Compound	Symmetry	Theory	Fermi-level density of states [per eV per atom]
SrCu2P2	P4/nmm	ML-r²SCAN	0.342